Estimates, from a fitted model

Columns: ML-estimated energy gap [electronvolts]; ML-estimated Debye temperature [kelvin]; ML-estimated high-frequency dielectric constant; ML-estimated bulk modulus [GPa]
Mg(NF3)2Br2: 3.76 186 2.31 11
WC4Se6: 1.71 139 6.3 12
LiHSe: 3.94 219 3.44 15
P2Cu0.15Rh0.85 (No. 14): 0.80 535 18.8 170
PbLaI4 (lead lanthanum iodide) (No. 15): 2.57 111 5.6 18
La0.4Sm1.6CuO4 (lanthanum samarium copper oxide): 1.80 404 5.9 140
Rb0.8Cs0.2ClO4: 7.78 207 2.20 18
CaMg2.91Zn0.09SiN4: 3.87 664 4.40 130
LiPbBr3 (lithium lead bromide): 3.19 135 4.37 20
Ti6Zn5Fe2O20 (titanium zinc iron oxide): 2.35 552 4.84 180
Ga2SiSe: 1.70 324 10.2 67
Cd0.6Zn0.5S0.5Se0.4 (No. 186): 2.18 233 5.9 59
Cs2NiAs2 (cesium nickel arsenide): 0.63 143 7.2 21
Mg0.06Fe1.94MoO4 (magnesium iron molybdenum oxide): 1.22 412 5.4 140
Rb2.97Cu0.03P5O9: 3.33 252 2.40 20
K2LiTaS4 (potassium lithium tantalum sulfide): 3.21 183 3.77 18